These calculated values have been blurred a little, so none is exact

Crystal & Case & Method & Charge-state transition level (2+/0) referenced to the VBM [eV] \\
\hline
monoclinic hafnium dioxide & S atom occupying an O lattice site & approximate HSE06 & 2.26 \\